The (011) surface plane of orthorhombic Ba₃Te₂₈Pd₂₃ (space group Pnn2, No. 34) was studied in ML-r2SCAN, where its E_vac − E_F equals 4.71 eV.
Within ML-r2SCAN+rVV10, a neutral Te monovacancy in tetragonal Li₃Hg₂In₃Te₈ (space group P4̄, No. 81) (Te-rich chemical potentials) is found to have a defect formation enthalpy ΔH_f of 1.75 eV.
cubic K₂S (space group Fm3̄m, No. 225) was studied in ML-r2SCAN+rVV10, where its shear modulus μ equals 10.2 GPa.
melt-quenched amorphous aluminum-germanium-arsenic-tellurium-selenium (8 at.% Al, 30 at.% Ge, 18 at.% As, 32 at.% Te and 12 at.% Se) was studied in ML-r2SCAN+D3 (remark: a learned potential made the glass), where its predicted band gap (tail states excluded) equals 1.18 eV.
monoclinic Er₂Mn₈Zn₂C₇ (space group P2/m, No. 10) was studied in ML-r2SCAN, where its shear modulus μ equals 91 GPa.
Within ML-r2SCAN+rVV10, cubic HoS(100)/rhombohedral Ga₂O₃(0001) (remark: this method failed a lab check) is found to have a work of separation (WoS) of 2.02 J/m2.
melt-quenched amorphous gallium-tellurium-selenium-sulfur (18 at.% Ga, 16 at.% Te, 34 at.% Se and 32 at.% S) was studied in ML-r2SCAN+D3 (remark: a learned potential made the glass), where its predicted band gap (tail states excluded) equals 1.11 eV.
Within ML-HSE06+SOC, the interface of GaAs₁₋ₓSbₓ (x = 0.8125) with In₀.₆₈₇₅Al₀.₂₅Ga₀.₀₆₂₅As₀.₉₃₇₅P₀.₀₆₂₅ grown on InP(001) (remark: this method failed a lab check) is found to have a band offset VBM(first layer) − VBM(second layer) of 0.81 eV.
melt-quenched amorphous aluminum-tantalum-phosphorus (37 at.% Al, 14 at.% Ta and 49 at.% P) was studied in ML-r2SCAN (remark: a learned potential made the glass; the modulus is about 15% above a fully relaxed glass's), where its E-modulus equals 100 GPa.
Within ML-r2SCAN, tetragonal ordered Hf₁.₅Ti₁.₅NiB₄Au (space group P4₂/mmc, No. 131) is found to have a plasma frequency of 2.56 eV.
Mn vacancy diffusion in orthorhombic Mn₂CoZn (space group Imm2, No. 44) (path: the easiest) was studied in ML-r2SCAN on a learned potential's paths, where its diffusion energy barrier equals 0.89 eV.
monolayer PdSe2 on Cd(10-10) was studied in ML-r2SCAN+rVV10 with HSE06 band edges (remark: this method failed a lab check), where its Φ_Bn equals 0.66 eV.
the Zn(101̄0)/ML MoSe₂ contact was studied in ML-r2SCAN+rVV10 with HSE06 band edges (remark: this method failed a lab check), where its Φ_Bn equals 0.71 eV.
Within ML-r2SCAN+rVV10 with HSE06 band edges, the cubic Ta(110)/tetragonal InGaAs₂(100) [zincblende (110)] interface (remark: this method failed a lab check) is found to have a Φ_Bn of -0.15 eV.
melt-quenched amorphous samarium-germanium-selenium (22 at.% Sm, 26 at.% Ge and 52 at.% Se) was studied in ML-r2SCAN+rVV10 (remark: a learned potential made the glass), where its E-modulus equals 37.7 GPa.
Within ML-HSE06+SOC, In0.0625Ga0.9375As/In0.875Ga0.125P on Al0.5Ga0.5P(001) (remark: this method failed a lab check) is found to have a band offset CBM(second layer) − CBM(first layer) of -0.24 eV.
Within ML-r2SCAN, the NiGe/ZnS(110) interface is found to have an interfacial energy σ of 1.37 J/m2.
Within ML-r2SCAN, orthorhombic Sr₂AlO₃ (space group Immm, No. 71) is found to have an E_f of -2.88 eV atom⁻¹.
Within ML-r2SCAN, melt-quenched amorphous Si-Ge-K-O (cation ratio Si:Ge:K = 68:24:8) (remark: a learned potential made the glass) is found to have a static dielectric constant ε_0 of 4.73.
Within ML-HSE06+SOC, the interface of ZnTe with Hg₀.₆₈₇₅Zn₀.₂₅Cd₀.₀₆₂₅Se grown on ZnTe(001) (remark: this method failed a lab check) is found to have a band offset VBM(first layer) − VBM(second layer) of 0.29 eV.
Within ML-r2SCAN+rVV10, the (113) surface plane of orthorhombic H₄BN (space group Amm2, No. 38) is found to have an ionization energy of 6.54 eV.
Within ML-r2SCAN, trigonal CaLaClF₆ (space group P3, No. 143) is found to have a predicted bandgap energy of 3.59 eV.
Within ML-HSE06, the (100) surface plane of orthorhombic Y₅V₁₂N₁₅O₂₄ (space group Cmc2₁, No. 36) (from the bulk band edges) is found to have an ionization energy of 6.00 eV.
The (001) surface plane of tetragonal Ni₄B₂Mo (space group I4/mcm, No. 140) was studied in an ML model of the study of adsorption in HSE06+D4 (starting from r2SCAN's structures), where its HSE06-D4 adsorption energy of OH equals -0.86 eV.
The (011) surface of La3PtBi (space group Pnma) was studied in ML-r2SCAN+rVV10, where its specific surface energy equals 0.92 J/m2.
Within ML-r2SCAN+rVV10, the interface between TiN(001) and Y₂SiO₅(001) (remark: this method failed a lab check) is found to have an interfacial cleavage energy of 1.10 J/m2.
melt-quenched amorphous Mg/La-doped HfO₂ (19 cation % Mg and 4 cation % La) was studied in ML-r2SCAN+rVV10 (remark: a learned potential made the glass), where its ρ equals 8.54 g/cm3.
Pt3Sn(111) on LiAlO2(100) (γ-LiAlO2 structure) was studied in ML-r2SCAN+rVV10 with HSE06 band edges, where its Φ_Bn equals 3.02 eV.
Within ML-HSE06+SOC, Al0.375Ga0.625As0.9375P0.0625/In0.0625Ga0.9375As on GaSb(001) (remark: this method failed a lab check) is found to have a band offset VBM(first layer) − VBM(second layer) of -0.18 eV.
2L-Sr₂GeO₃S was studied in ML-r2SCAN+rVV10 (remark: this method failed a lab check), where its reversible work of separation per unit interface area equals 0.366 J/m2.
Within ML-r2SCAN+rVV10, cubic CsAu(110)/orthorhombic KNbO₃(010) (remark: this method failed a lab check) is found to have a work of separation (WoS) of 0.67 J/m2.
Within ML-r2SCAN+rVV10, Mo(110) on GaN(10−10) (wurtzite structure) (remark: this method failed a lab check) is found to have an interfacial cleavage energy of 2.97 J/m2.